Q: What does ML-r2SCAN give for YH2 on GaAs(001)?
A: The energy per unit interface area is -0.43 J/m2.

Task: estimate the ML-r2SCAN result for the HfSi/InAs(110) interface.
Answer: energy per unit interface area 0.87 J/m2

Q: What does ML-r2SCAN give for the NiB/SiGe(100) interface?
A: The energy per unit interface area is 0.65 J/m2.

Q: What does ML-r2SCAN give for the Nb3Te/InAlAs2(001) interface?
A: The energy per unit interface area is 0.42 J/m2.

Task: estimate the ML-r2SCAN result for the YGe/AlN(0001) interface.
Answer: energy per unit interface area 1.77 J/m2

Q: What does ML-r2SCAN give for YC2 on CdSe(000-1)?
A: The energy per unit interface area is -1.17 J/m2.

Task: estimate the ML-r2SCAN result for the Mo3Os/ZnO(000-1) interface.
Answer: energy per unit interface area 0.54 J/m2

Task: estimate the ML-r2SCAN result for PdSi on CdSe(0001).
Answer: energy per unit interface area 0.71 J/m2

Q: What does ML-r2SCAN give for the BeAu/GaP(100) interface?
A: The energy per unit interface area is 0.87 J/m2.

Q: What does ML-r2SCAN give for the TiIr3/Si(100) interface, with Te segregation?
A: The energy per unit interface area is 0.10 J/m2.

Task: estimate the ML-r2SCAN result for the Au3Cu/Si(111) interface, with Se segregation.
Answer: energy per unit interface area 0.36 J/m2

Q: What does ML-r2SCAN give for the ScGa/ZnO(0001) interface?
A: The energy per unit interface area is -5.36 J/m2.